Machine-learning estimates for possibly hypothetical materials (not calculations):

## Rb4Zn5SiAs3P3 [C2/c]
ML-r2SCAN, quasi-harmonic to first order results
r²SCAN orientation-averaged coefficient of linear thermal expansion at room temperature: 18 10⁻⁶/K

## CuIn2BiSe2 [I-4m2]
ML-r2SCAN+rVV10, quasi-harmonic to first order results
r²SCAN orientation-averaged coefficient of linear thermal expansion at room temperature: 8 10⁻⁶/K

## Mg15Zn3Hg2S20 [Cmm2]
ML-r2SCAN+rVV10 results
direction-averaged coefficient of linear thermal expansion (CLTE) at room temperature: 4 10⁻⁶/K

## Cr5Co11Si12Ni [R3m]
ML-r2SCAN, quasi-harmonic to first order results
r²SCAN orientation-averaged coefficient of linear thermal expansion at room temperature: 9 10⁻⁶/K

## Tl3Zr6N4 [P-6m2]
ML-r2SCAN, quasi-harmonic to first order results
r²SCAN orientation-averaged coefficient of linear thermal expansion at room temperature: 9 10⁻⁶/K

## Mo2Se3S [P3m1]
ML-r2SCAN+rVV10 results
direction-averaged coefficient of linear thermal expansion (CLTE) at room temperature: 8 10⁻⁶/K

## Rb3P [Pm-3n]
ML-r2SCAN+rVV10, quasi-harmonic to first order results
r²SCAN orientation-averaged coefficient of linear thermal expansion at room temperature: 34 10⁻⁶/K

## Rh2ZrGa [Fm-3m]
ML-DFT (r2SCAN) results
direction-averaged coefficient of linear thermal expansion (CLTE) at room temperature: 11 10⁻⁶/K

## La12Zr2Co4Pd3 [I4/mmm]
ML-r2SCAN, quasi-harmonic to first order results
r²SCAN orientation-averaged coefficient of linear thermal expansion at room temperature: 10 10⁻⁶/K

## Ca2Pt8P [P-6m2]
ML-r2SCAN, quasi-harmonic to first order results
r²SCAN orientation-averaged coefficient of linear thermal expansion at room temperature: 10 10⁻⁶/K

## MgRu2Te5 [Imm2]
ML-DFT (r2SCAN) results
direction-averaged coefficient of linear thermal expansion (CLTE) at room temperature: 9 10⁻⁶/K

## La4Re6O19 [I23]
ML-r2SCAN, quasi-harmonic to first order results
r²SCAN orientation-averaged coefficient of linear thermal expansion at room temperature: 5 10⁻⁶/K

## Cu3HfO5 [P1]
ML-r2SCAN, quasi-harmonic to first order results
r²SCAN orientation-averaged coefficient of linear thermal expansion at room temperature: 7 10⁻⁶/K

## Nb4Co8Ru5Pt5Rh [P1]
ML-DFT (r2SCAN) results
direction-averaged coefficient of linear thermal expansion (CLTE) at room temperature: 9 10⁻⁶/K

## BaLaCuO2(AlO3) [Pca2_1]
ML-r2SCAN, quasi-harmonic to first order results
r²SCAN orientation-averaged coefficient of linear thermal expansion at room temperature: 11 10⁻⁶/K

## Ga2(SeO4)3 [R-3]
ML-DFT (r2SCAN) results
direction-averaged coefficient of linear thermal expansion (CLTE) at room temperature: 9 10⁻⁶/K